# Values estimated by a neural network for real and hypothetical materials (not simulated directly)

Calculations on PdSb on ZnO(000-1) with ML-r2SCAN yield an interfacial energy γ of 1.21 J/m^2.
With ML-r2SCAN, we obtain for CaPtSn2 (P-4m2) an unscreened plasma frequency of 4.30 eV.
With ML-r²SCAN+U, we obtain for SrDy2MnO5 (Pnma) (300 K) a k_L (no isotope scattering) of 2.60 W m⁻¹ K⁻¹.
With ML-r²SCAN+rVV10 with HSE06 band edges, we obtain for the 1L MoSSe (S side down)/TiS2 interface (remark: this method failed a lab check) an n-type Schottky barrier height of 1.40 eV.
Calculations on the (11-1) surface of Th3PaC4 (Cm) with ML-PBEsol yield a surface energy of 1.22 J/m^2.
Calculations on the Y2Be2ZrO7 (110) surface (Pmn21) (from the bulk band edges) with ML-HSE06 yield an ionization energy of 6.81 eV.
With ML-r2SCAN, we obtain for LiZrNiIn (P1) an incompressibility of 104 GPa.
Calculations on magnesiochromite (magnesium chromite) with ML-HSE06 yield a high-frequency dielectric constant of 3.96.
Calculations on Li2Mg2GeTe (R-3m) with ML-HSE06 yield a predicted band-gap energy of 1.13 eV.
With ML-r2SCAN, we obtain for V_Ni^0 in Yb3In5Ni13 (C2/m) (Ni-rich limit) a defect formation energy of 0.34 eV.
With ML-r2SCAN, we obtain for YAg on InAlAs2(110) an interfacial energy γ of -1.17 J/m^2.
With ML-r²SCAN+rVV10, we obtain for a Pb(001)/RuO2(110) stack (remark: this method failed a lab check) an interface separation energy of 1.51 J/m^2.
With ML-r2SCAN, we obtain for HfB2O5 (P21/c) a predicted band-gap energy of 5.07 eV.
Calculations on Sc3Mg2Ni3 (P63/mcm) with ML-r²SCAN, quasi-harmonic to first order yield a r²SCAN orientation-averaged coefficient of linear thermal expansion at room temperature of 13.8 ×10⁻⁶ K⁻¹.
Calculations on P_i in CaGeP2 (I-42d) with ML-HSE06 (remark: further charges may be stable) yield an E(0/1-) - E_VBM of 0.73 eV.
Calculations on a Ba(110)/Ta-ended ε-TaN-type TaN(0001) stack with ML-r²SCAN+rVV10 (remark: this method failed a lab check) yield an interface separation energy of 2.28 J/m^2.